Estimated by a model fitted to DFT

{"formula": "BaNb₄O₆(001) [P4/mmm]/NbFeSb(100) [F-43m] interface", "xc": "ML-r²SCAN+rVV10", "remark": "this method failed a lab check: work of separation", "interfacial work of separation [J m-2]": 1.7}
{"formula": "SrHfO₃(010) [Pnma]/CaZrO₃(010) [Pnma] interface", "xc": "ML-r²SCAN+rVV10", "interfacial work of separation [J m-2]": 3.07}
{"formula": "WC(11-20) [P-6m2]/Sr₃V₂O₈(0001) [R-3m] interface", "xc": "ML-r²SCAN+rVV10", "remark": "this method failed a lab check: work of separation", "interfacial work of separation [J m-2]": 1.94}
{"formula": "Bi₂Ru₂O₇(111) [Fd-3m]/FePt(101) [P4/mmm] interface", "xc": "ML-r²SCAN+rVV10", "interfacial work of separation [J m-2]": 1.85}
{"formula": "P42/mnm CoGa3(100) on I-4 Ni3P(110)", "xc": "ML-r²SCAN+rVV10", "interfacial work of separation [J m-2]": 2.65}
{"formula": "Mg(10-11) [P6₃/mmc]/TiO₂(101) [I4₁/amd] interface", "xc": "ML-r²SCAN+rVV10", "remark": "this method failed a lab check: work of separation", "interfacial work of separation [J m-2]": 1.46}
{"formula": "P-6m2 WC(11-20) on I4/mcm Mo5Si3(101)", "xc": "ML-r²SCAN+rVV10", "interfacial work of separation [J m-2]": 5.48}
{"formula": "I41md TaAs(103) on Pnma Pt3Ge2(100)", "xc": "ML-r²SCAN+rVV10", "interfacial work of separation [J m-2]": 2.44}
{"formula": "Ti₃AlN(100) [Pm-3m]/TaN(11-20) [P-62m] interface", "xc": "ML-r²SCAN+rVV10", "interfacial work of separation [J m-2]": 4.2}
{"formula": "Cmcm CrB(010) on R3m InSe(0001)", "xc": "ML-r²SCAN+rVV10", "remark": "this method failed a lab check: work of separation", "interfacial work of separation [J m-2]": 1.47}
{"formula": "Cr(100) [Im-3m]/PrOCl(001) [P4/nmm] interface", "xc": "ML-r²SCAN+rVV10", "remark": "this method failed a lab check: work of separation", "interfacial work of separation [J m-2]": 0.53}
{"formula": "NdCd(110) [Pm-3m]/WSi₂(110) [I4/mmm] interface", "xc": "ML-r²SCAN+rVV10", "interfacial work of separation [J m-2]": 2.78}